Ba4SrSi2N6 [Fddd] by ML-r2SCAN (remark: without LO-TO splitting) -> maximum zone-center phonon frequency (no LO-TO splitting) 847 cm^-1